Values estimated by a neural network for real and hypothetical materials (not first-principles results)

We ran ML-r²SCAN+rVV10 on Ca3As2 [P-3m1] and found that its Debye temperature of the mean phonon frequency is 290 K.

We ran ML-r²SCAN+rVV10 on Ag2Al2Te3S [C2] and found that its Debye temperature of the mean phonon frequency is 312 K.

We ran ML-r²SCAN+rVV10 on TiF4 [I4/mmm] and found that its Debye temperature of the mean phonon frequency is 602 K.

When Zr2FeNiSb2 [I-42d] is calculated with ML-DFT (r2SCAN), the Debye temperature of the mean phonon frequency is 352 K.

When KCa4Bi3O [I4/mcm] is calculated with ML-r²SCAN+rVV10, the Debye temperature of the mean phonon frequency is 281 K.

We ran ML-DFT (r2SCAN) on ScFe4P2 [P42/mnm] and found that its Debye temperature of the mean phonon frequency is 437 K.

When ZnGa8Fe7 [P4/mmm] is calculated with ML-DFT (r2SCAN), the Debye temperature of the mean phonon frequency is 326 K.

When Nd6Co3Sn2IrO18 [P-1] is calculated with ML-DFT (r2SCAN), the Debye temperature of the mean phonon frequency is 594 K.

When MoRh3F10 [C2/m] is calculated with ML-DFT (r2SCAN), the Debye temperature of the mean phonon frequency is 559 K.

When ZnIn4P4S [Pccn] is calculated with ML-r²SCAN+rVV10, the Debye temperature of the mean phonon frequency is 386 K.

When Mg2In2S5 [P-3m1] is calculated with ML-r²SCAN+rVV10, the Debye temperature of the mean phonon frequency is 402 K.

When In3PoPb [P-62c] is calculated with ML-DFT (r2SCAN), the Debye temperature of the mean phonon frequency is 128 K.